Surrogate-model predictions for materials that may not exist (not first-principles results)

* osmium diboride/3C-SiC(110) Schottky contact: ML-r2SCAN interface energy 2.53 J/m²
* 1L-BiOBr/bismuth(01-12) interface: ML-r2SCAN+rVV10 with HSE06 band edges (remark: this method failed a lab check) electron barrier -0.34 eV
* SrGdCuTe3 (Cmcm): ML-r2SCAN+rVV10 mean electron effective mass 0.63 m_e
* Fr₂P₂Se₆ (Immm), at a temperature of 300 K: ML-r2SCAN+rVV10 isotopically pure lattice thermal conductivity 0.53 W/(m K)
* AlTi15O32 (Amm2): ML-r2SCAN+U bulk modulus 208 GPa
* Pd₂Sr₃(02-21) (R-3): ML-r2SCAN work function 2.63 eV
* Bi₂GaIr (I-42d): ML-r2SCAN+rVV10 formation energy 0.06 eV/atom
* Ge₀.₈₇₅Si₀.₁₂₅/Ge₀.₂₁₈₇₅Si₀.₇₈₁₂₅ heterojunction grown on Si₀.₂₅Ge₀.₇₅(110): ML-HSE06+SOC (remark: this method failed a lab check) hole barrier from the first layer into the second 0.45 eV